Surrogate-model predictions

| Formula | Space group | Case | Theory | Result |
|---|---|---|---|---|
| bixbyite In2O3 | - | Al on In's site next to Nb on In's site | ML-estimated HSE06 | pair binding energy (Al_In(0) + Nb_In(+2) → Al_In–Nb_In(+2)) 0.11 eV |
| orthorhombic Si2N2O | - | vacancy on the O site beside substitutional Ca on the Si sublattice | ML-estimated HSE06 | complex binding energy, Ca_Si(-1) + v_O(0) → Ca_Si–v_O(-1) 2.68 eV |
| monoclinic HfO2 | P21/c | Li_Hf-Ti_Hf complex | estimated HSE06 | binding energy for all-neutral constituents 0.33 eV |
| ZB GaAs | - | W_Ga-V_Ga complex | ML-predicted HSE06 | neutral complex dissociation energy 2.48 eV |
| baddeleyite (ZrO2) | - | substitutional Be on the Zr site next to the Re_Zr substitutional defect | estimated HSE06 | pair binding energy for a Fermi level at mid-gap 1.25 eV |
| HfZrO4 | Pc | nearest-neighbour configuration of a single Fe atom replacing Hf and the Ge_Zr substitutional defect, an ordered alloy | surrogate HSE06 | complex binding energy for total charge -5 -0.52 eV |
| wurtzite AlN | - | O on the N sublattice immediately neighbouring Ba occupying one Al site | ML-predicted HSE06 | energy lowering upon pairing, Ba_Al(-1) + O_N(-1) → Ba_Al–O_N(-2) 0.94 eV |
| bixbyite Y2O3 | - | N_O-Zn_Y pair | surrogate HSE06 | energy released by the reaction N_O(+4) + Zn_Y(-1) → N_O–Zn_Y(+3) 2.98 eV |
| rutile (TiO2) | - | nearest-neighbour configuration of C on the Ti sublattice and the Be_i defect | ML-predicted HSE06 | charge-conserving binding energy for C_Ti(+2) + Be_i(+2) → C_Ti–Be_i(+4) 0.82 eV |
| 4H-SiC | - | Pt replacing a Si atom beside O substituting for Si | ML-predicted HSE06 | pair binding energy (O_Si(0) + Pt_Si(0) → O_Si–Pt_Si(0)) 1.21 eV |
| α-Al2O3 | - | La at a site normally held by Al next to a single Be atom replacing Al | estimated HSE06 | binding energy of the pair in charge state 0 0.95 eV |
| α-quartz SiO2 | - | K interstitial adjacent to a single Sr atom replacing Si | surrogate HSE06 | complex binding energy for total charge +1 1.51 eV |